* Fm-3m PaAs(100) on R-3m KTbS2(0001), fit 3: ML-r2SCAN+rVV10 with HSE06 band edges (remark: this method failed a lab check; 4f levels left out) Φ_Bn 2.79 eV
* Re (10-10) [P63/mmc]/Ag2CdGeTe4 (103) [I-42m] contact: ML-r2SCAN+rVV10 with HSE06 band edges (remark: this method failed a lab check) Φ_Bn 0.19 eV
* Cu15Si4 (110) [I-43d]/Cs2PtC2 (11-20) [P-3m1] contact: ML-r2SCAN+rVV10 with HSE06 band edges (remark: this method failed a lab check) Φ_Bn 0.67 eV
* Fm-3m Au(111) on I41/amd GdVO4(110): ML-r2SCAN+rVV10 with HSE06 band edges (remark: this method failed a lab check; 4f levels left out) Φ_Bn 0.69 eV
* Al (100) [Fm-3m]/ZrO2 (110) [Fm-3m] contact: ML-r2SCAN+rVV10 with HSE06 band edges (remark: this method failed a lab check) Φ_Bn 0.65 eV
* SrPd5 (0001) [P6/mmm]/HgF2 (100) [Fm-3m] contact: ML-r2SCAN+rVV10 with HSE06 band edges (remark: this method failed a lab check) Φ_Bn 0.02 eV
* W (100) [Pm-3n]/InNbO4 (010) [P2/c] contact: ML-r2SCAN+rVV10 with HSE06 band edges (remark: this method failed a lab check) Φ_Bn 0.79 eV
* Ti (0001) [P63/mmc]/MoO3 (100) [Pnma] contact: ML-r2SCAN+rVV10 with HSE06 band edges (remark: this method failed a lab check) Φ_Bn 0.17 eV
* TbMg (100) [Pm-3m]/Bi2GeO5 (110) [Cmc21] contact: ML-r2SCAN+rVV10 with HSE06 band edges (remark: this method failed a lab check; 4f levels left out) Φ_Bn 0.33 eV
* Fd-3m NdPt2(110) on Pnma MoO3(100): ML-r2SCAN+rVV10 with HSE06 band edges (remark: this method failed a lab check; 4f levels left out) Φ_Bn 0.17 eV
* Pm-3m RuAl(111) on Pnma Sb2Se3(100): ML-r2SCAN+rVV10 with HSE06 band edges (remark: this method failed a lab check) Φ_Bn 0.65 eV
* SrPd5 (0001) [P6/mmm]/Gd3NbO7 (100) [Cmcm] contact: ML-r2SCAN+rVV10 with HSE06 band edges (remark: this method failed a lab check; 4f levels left out) Φ_Bn 1.41 eV
* I41/amd Sn(100) on Pcca BiGaO3(010): ML-r2SCAN+rVV10 with HSE06 band edges (remark: this method failed a lab check) Φ_Bn 0.96 eV
* Al (110) [Fm-3m]/AcBr3 (11-20) [P63/m] contact: ML-r2SCAN+rVV10 with HSE06 band edges (remark: this method failed a lab check) Φ_Bn 1.11 eV
* Bi (0001) [R-3m]/K2HgO2 (001) [I4/mmm] contact: ML-r2SCAN+rVV10 with HSE06 band edges (remark: this method failed a lab check) Φ_Bn 2.46 eV
* Im-3m Mo(110) on P4/mmm TlAlF4(001): ML-r2SCAN+rVV10 with HSE06 band edges (remark: this method failed a lab check) Φ_Bn 2.05 eV